Surrogate-model predictions

formula  method  remark  interfacial work of separation [J/m^2]
face-centered cubic Th(100)/orthorhombic RuAs2(010) stack  surrogate r²SCAN+rVV10  this method failed a lab check: work of separation  2.7
orthorhombic LaFeO3(110)/rhombohedral AgScO2(0001) stack  surrogate r²SCAN+rVV10  -  1.8
trigonal PtSe2(0001)/cubic Na2Se(110) stack  surrogate r²SCAN+rVV10  this method failed a lab check: work of separation  0.3
orthorhombic Zr2Se(110)/cubic InP(110) stack  surrogate r²SCAN+rVV10  this method failed a lab check: work of separation  2.3
3C-Ag(111)/B2 SmRh(111) stack  surrogate r²SCAN+rVV10  -  2.4
cubic ZrB12(100)/tetragonal Ta2Se(001) stack  surrogate r²SCAN+rVV10  -  0.6
cubic CdSe(100)/orthorhombic SiSe2(010) stack  surrogate r²SCAN+rVV10  -  0.3
tetragonal Nb4N5(001)/tetragonal NbAs(001) stack  surrogate r²SCAN+rVV10  -  3.9
interface between Re(0001) and BaF2(111)  surrogate r²SCAN+rVV10  this method failed a lab check: a work of adhesion's change between two substrates  0.7
tetragonal NbP(001)/monoclinic BiVO4(110) stack  surrogate r²SCAN+rVV10  this method failed a lab check: work of separation  2.7
Cmcm LaRh(001) on Pnma P2O5(100)  surrogate r²SCAN+rVV10  this method failed a lab check: work of separation  0.7
cubic TaIr3(100)/monoclinic As2Te3(001) stack  surrogate r²SCAN+rVV10  this method failed a lab check: work of separation  3.3
P-3m1 SiTe2(0001) on P4/mmm TaRu(110)  surrogate r²SCAN+rVV10  -  2.8
tetragonal TiH2(101)/face-centered cubic Au(110) stack  surrogate r²SCAN+rVV10  -  2.1
SiC(110) [F-43m]/rhombohedral Ga2O3(01-12) stack  surrogate r²SCAN+rVV10  -  2.8
C49 ZrSi2(010)/cubic FeNi3(111) stack  surrogate r²SCAN+rVV10  -  4.6
hexagonal close-packed Lu(0001)/orthorhombic BaPd(111) stack  surrogate r²SCAN+rVV10  -  2.1
hexagonal MoC(10-10)/cubic V3Sn(111) stack  surrogate r²SCAN+rVV10  -  4.8
AgMg(110) on MoN(0001) (δ-MoN structure)  surrogate r²SCAN+rVV10  this method has passed no lab check, and failed one on pairs that react  2.6
interface between Pd(001) and polar orthorhombic hafnia-type HfO2(100)  surrogate r²SCAN+rVV10  this method failed a lab check: a work of adhesion's change between two substrates  1.4
NaCl-type InTe(100)/zinc-blende BN(110) stack  surrogate r²SCAN+rVV10  this method failed a lab check: work of separation  0.3
cubic Fe(100)/orthorhombic InS(100) stack  surrogate r²SCAN+rVV10  this method failed a lab check: work of separation  2.1
orthorhombic RuB2(100)/trigonal Ge2As2Te5(0001) stack  surrogate r²SCAN+rVV10  this method failed a lab check: work of separation  1.1
interface between Ti(0001) and V2C(111)  surrogate r²SCAN+rVV10  this method has passed no lab check, and failed one on pairs that react  4.6